Rough figures, taken from calculations and perturbed at random

formula, case, theory, remark, result
monoclinic HfO2, Al_Hf-Si_Hf pair, approximate HSE06, the host may rearrange around Al_Hf–Si_Hf(+2); the host may rearrange around Al_Hf(+1), pair binding energy (Al_Hf(+1) + Si_Hf(+1) → Al_Hf–Si_Hf(+2)) 0.94 eV
α-GaN, Sn-on-Ga substitution and Cd at a site normally held by Ga side by side, approximate HSE06, -, binding energy (positive if they attract) (Cd_Ga(-1) + Sn_Ga(+1) → Cd_Ga–Sn_Ga(0)) 0.29 eV
cubic Y2O3, complex of a vacant O site and the Y vacancy, approximate HSE06, -, defect-pair binding energy for v_O(+2) + v_Y(-3) → v_O–v_Y(-1) 2.48 eV
θ-Al2O3, vacancy of Al next to interstitial H, approximate HSE06, -, binding energy (positive if they attract) (v_Al(0) + H_i(+1) → v_Al–H_i(+1)) 0.46 eV
4H-SiC, Ge_Si substitution next to Sc in place of one Si atom, approximate HSE06, at or just beyond a band edge in HSE06, ε(+1/0) above the valence band maximum 0.1 eV
monoclinic ZrO2, Ta on Zr's site next to a vacancy of O, approximate HSE06, -, +3/+2 thermodynamic level (from VBM) 3.32 eV
silicon, B_Si-In_Si pair, approximate HSE06, -, binding energy evaluated at mid-gap -0.07 eV
w-AlN, single Ge atom replacing Al next to Ge at a site normally held by Al, approximate HSE06, -, binding energy of the complex formed via Ge_Al(+1) + Ge_Al(+1) → Ge_Al–Ge_Al(+2) -0.67 eV